Estimates, from a fitted model

For each compound: ML-estimated E_g^dir [eV]; ML-estimated melting point [kelvin]
Sn0.98Sb0.02S2 is 2.68 1022
In3CsSe5 is 2.27 1117
Zr0.9888Hf0.0412Se2 is 1.55 1628
BiAgRb2F6 (space group Fm-3m, no. 225) is 4.80 940
La2Ga0.264In0.066SbS5 is 2.29 1406
Eu3Cs2Sn2Se8 is 1.70 1218
FeTeW2O8 is 1.96 1148
AgBS3 (space group P21/c, no. 14) is 2.66 750